* Al₃₂Si₁₅CS₈O₈ (P1): ML-r²SCANh estimated band gap 1.4 eV